RbTi₂N₃ (rubidium titanium nitride) in P-3m1, #164 (temperature: 300) was studied in ML-r2SCAN meta-GGA, where its mean lattice thermal conductivity with one isotope of each element at 300 K by the Boltzmann equation in r2SCAN equals 7.5 W/(m K).
V₂O₅ (001) [P2₁/m] contacted by NiSi (001) [Pnma] was studied in ML-r2SCAN+rVV10 with HSE06 band edges (remark: this method failed a lab check), where its electron barrier equals 0.28 eV.